Neural-network predictions (not simulated directly)

crystal	symmetry	case	method	remark	result
Ba₂MnTeSe₂	Pnma	-	ML-r2SCAN	-	ε_∞ 5.72
HfIrZnAl	F-43m	-	ML-r2SCAN	-	estimated electronic band gap 0.10 eV
Si₀.₈₇Ti₀.₁₃OxNy glass (N/(N+O) = 0.14)	-	-	ML-r2SCAN	a learned potential made the glass	estimated gap with tail states 2.39 eV
Fm-3m NiSi2(110) on P21/m V2O5(001)	-	-	ML-r2SCAN+rVV10 with HSE06 band edges	this method failed a lab check	electron barrier height 0.28 eV
Cr/InP(110) Schottky contact	-	-	ML-r2SCAN	-	energy per unit interface area 1.16 J/m2
CaAu₁₀Co₂	Fmmm	-	ML-r2SCAN	-	free-carrier plasma frequency 3.96 eV
Ba₅SnI₄	I4/m	-	ML-HSE06	-	estimated electronic band gap 0.00 eV
NiAl(110)/Nb₂O₅(111) (B-type pentoxide type)	-	-	ML-r2SCAN+rVV10 with HSE06 band edges	-	electron barrier height 0.39 eV
Ru(0001)/BaF₂(111) (fluorite type)	-	-	ML-r2SCAN+rVV10 with HSE06 band edges	-	electron barrier height 3.39 eV
CuZn(110)/GeO₂(0001) (quartz structure)	-	-	ML-r2SCAN+rVV10	this method failed a lab check	work of separation W_sep 0.34 J/m2
Pa2Mn5SiGeS8	P-3	-	ML-r2SCAN	-	electron-phonon resistivity at 300 K 161 uOhm cm
Tm₂O₂S(01-11) [P-3m1] on NaHoS₂(0001) [R-3m]	-	-	ML-r2SCAN+rVV10	this method failed a lab check	work of separation W_sep 0.43 J/m2
CuAlBr₄	Pnma	substitutional Pd on the Br site (PdBr)	an ML model of the study of a defect (r2SCAN+rVV10, against HSE06's band edges)	further charges may be stable	ΔH_f of the defect at E_F = E_VBM + E_g/2 in its most favorable growth limit 2.02 eV
Ca₂Mg₃H₁₀	Cm	-	ML-r2SCAN	without LO-TO splitting	highest phonon wavenumber at q = 0 (without LO–TO splitting) 1513 cm-1
amorphous Si60Ti21P19 oxide	-	-	ML-r2SCAN+rVV10	a learned potential made the glass	gravimetric density 2.48 g/cm³
wurtzite-stannite Cu₂CdSiSe₄	-	substitutional Ag on the Cd site (AgCd)	ML-HSE06	further charges may be stable	(+1/0) CTL above the VBM 0.01 eV